Properties predicted by machine learning for possibly hypothetical materials (not first-principles results).

ML-r²SCAN gives the (121) face of KNbV2O8 (Pnma, orthorhombic) an IP of 7.68 eV. ML-r²SCAN gives the (120) face of Na23N8H (Pmn2_1, orthorhombic) a surface energy of 0.31 J m⁻².